Output of a DFT surrogate for real and hypothetical materials:

compound; space group; case; functional; result
Au2ZnSiSe4; #121; at 300 K; ML-DFT (r2SCAN); isotopically pure lattice thermal conductivity 0.71 W/(m K)
ScPSe4; #12; at 300 K; ML-r2SCAN+rVV10; isotopically pure lattice thermal conductivity 1.84 W/(m K)
TiSi2-type RuAl2; -; at 300 K; ML-DFT (r2SCAN); isotopically pure lattice thermal conductivity 18.2 W/(m K)
GdSc15O24; #148; -; ML-DFT (r2SCAN); direction-averaged phonon thermal conductivity of the isotopically pure crystal at 300 K from the Boltzmann transport equation with r2SCAN 8.6 W/(m K)
LiInGeTe4; #107; at 300 K; ML-r2SCAN+rVV10; isotopically pure lattice thermal conductivity 1.37 W/(m K)
K2LiVO4; Pbca; at 300 K; ML-DFT (r2SCAN); isotopically pure lattice thermal conductivity 0.78 W/(m K)
Mg2TlTaN4; #82; at 300 K; ML-DFT (r2SCAN); isotopically pure lattice thermal conductivity 26.7 W/(m K)
LiBaLuO3; #63; at 300 K; ML-DFT (r2SCAN); isotopically pure lattice thermal conductivity 4.2 W/(m K)
YSc3Pt4Sb4; #215; at 300 K; ML-r2SCAN+rVV10; isotopically pure lattice thermal conductivity 6.6 W/(m K)
MgGa2GeN4; #2; at 300 K; ML-DFT (r2SCAN); isotopically pure lattice thermal conductivity 80 W/(m K)
Na2CeUTe4; #10; temperature: 300; ML-r2SCAN+rVV10; direction-averaged phonon thermal conductivity of the isotopically pure crystal at 300 K from the Boltzmann transport equation with r2SCAN 2.26 W/(m K)
Sb2Te9As6S3; #2; temperature: 300; ML-r2SCAN+rVV10; direction-averaged phonon thermal conductivity of the isotopically pure crystal at 300 K from the Boltzmann transport equation with r2SCAN 0.70 W/(m K)